Output of a DFT surrogate for possibly hypothetical materials (not first-principles results)

V2TaLuO6(01-12) (R3), from the bulk band edges
functional: ML-HSE06
ionization energy: 3.92 eV

Zn2BeP2(0001) (P-3m1), from the bulk band edges
functional: ML-r2SCAN
ionization energy: 4.49 eV

AgY3F10(210) (Fm-3m), from the bulk band edges
functional: ML-HSE06
ionization energy: 7.64 eV

AlTa3(PO4)6 (I-4m2), (114) surface, from the bulk band edges
functional: ML-HSE06
ionization energy: 10.13 eV

ZnP2 (zinc diphosphide) (P4_12_12), (001) face, from the bulk band edges
functional: ML-r2SCAN
ionization energy: 5.14 eV

CsSb2O8P(310) (C2/m), from the bulk band edges
functional: ML-r2SCAN
ionization energy: 7.76 eV

AgInW2O8 (silver indium tungstate) (P2/c), (100) face, from the bulk band edges
functional: ML-HSE06
ionization energy: 6.05 eV

K2Nb2Ni9S12O3 (Immm), (001) surface, from the bulk band edges
functional: ML-HSE06
ionization energy: 4.52 eV

ordered K1.25Rb1.25Na0.5Br0.5Cl0.5O(010) (Cc), from the bulk band edges
functional: ML-r²SCAN+U
ionization energy: 2.48 eV

Sr3CaRu2O9 (P63/mmc), (0001) surface, from the bulk band edges
functional: ML-HSE06
ionization energy: 3.90 eV

Au2CdO4(101) (I4_1/a), from the bulk band edges
functional: ML-r2SCAN
ionization energy: 6.54 eV

MnFe5P6O24(101) (P1), from the bulk band edges
functional: ML-r²SCAN+U
ionization energy: 7.50 eV

ZnBa2F6(102) (I4/mmm), from the bulk band edges
functional: ML-r2SCAN
ionization energy: 7.20 eV

NaInSnSe4 (I-4), (112) surface, from the bulk band edges
functional: ML-r²SCAN+rVV10
ionization energy: 6.37 eV

ordered Sr0.25Ca0.75Cl2(111) (Pm-3m), from the bulk band edges
functional: ML-r²SCAN+rVV10
ionization energy: 7.69 eV

PrIn7Se20 (P1), (0001) surface, from the bulk band edges
functional: ML-HSE06
remark: 4f levels left out
ionization energy: 5.92 eV

C2H8F2CuN4(10-1) (C2/c), from the bulk band edges
functional: ML-r²SCAN+rVV10
ionization energy: 5.59 eV

Sc2AlVO6F2 (Pmmn), (001) surface, from the bulk band edges
functional: ML-HSE06
ionization energy: 9.18 eV

Cs3BAs2(001) (C2/c), from the bulk band edges
functional: ML-r²SCAN+rVV10
ionization energy: 2.13 eV

CuLi5S3(13-1) (C2/c), from the bulk band edges
functional: ML-r²SCAN+rVV10
ionization energy: 3.97 eV

Tl4SnI6 (Pbam), (110) surface, from the bulk band edges
functional: ML-HSE06
ionization energy: 5.63 eV

Sn2Zn3Be2Ra2S6O5(201) (P-42_1m), from the bulk band edges
functional: ML-r2SCAN
ionization energy: 5.76 eV

CdCaTe2(11-20) (P3m1), from the bulk band edges
functional: ML-HSE06
ionization energy: 5.45 eV

ZnSi2O6(10-10) (P-31m), from the bulk band edges
functional: ML-r2SCAN
ionization energy: 8.17 eV

KMnH3 (Pm-3m), (210) surface, from the bulk band edges
functional: ML-r²SCAN+U
ionization energy: 3.15 eV

Pd3GaPrBa3F20(100) (C2/c), from the bulk band edges
functional: ML-r2SCAN
remark: 4f levels left out
ionization energy: 6.76 eV

KNbP2O8(001) (C2/m), from the bulk band edges
functional: ML-HSE06
ionization energy: 6.74 eV

SrSb2O6 (C2/m), (10-1) surface, from the bulk band edges
functional: ML-HSE06
ionization energy: 8.45 eV

RuY2O2F4(20-1) (C2/m), from the bulk band edges
functional: ML-r²SCAN+rVV10
ionization energy: 4.92 eV

ScFeO3 (R-3c), (11-20) surface, from the bulk band edges
functional: ML-r²SCAN+U
ionization energy: 6.84 eV

RaAl2O7B2(01-12) (R32), from the bulk band edges
functional: ML-r2SCAN
ionization energy: 6.64 eV

Ag2MoO4 (silver molybdate) (P-1), (010) face, from the bulk band edges
functional: ML-HSE06
ionization energy: 7.08 eV